compound  symmetry  functional  predicted energy gap [eV]
Y4GeSe7  P-3m1  ML-G0W0 with spin-orbit coupling  2.09
TaBaNaSe4  P21/m  ML-HSE06 hybrid DFT  2.69
Zn8Mg23PbS32  P-42m  ML-GW (G0W0@HSE06)  3.52
RbH3N4O12  R3  ML-HSE06 hybrid DFT  5.29
ZnGaSbTe  Pmn21  ML-HSE06 hybrid DFT  1.39
W2HfSe2S4  P-6m2  ML-HSE06 hybrid DFT  0.76
RhBi3O7  Pm  ML-HSE06 hybrid DFT  0.51
CoKO  I4/mmm  ML-G0W0 with spin-orbit coupling  2.14
Cu3Re2Si2BiRu2O20  P21  ML-DD-RSH-CAM  2.30
BiAgCa2  Cmcm  ML-HSE06 hybrid DFT  0.00
CsRbCo2Cl8  P-1  ML-HSE06 hybrid DFT  2.57
NbCsBr3Cl3  R3m  ML-HSE06 hybrid DFT  2.54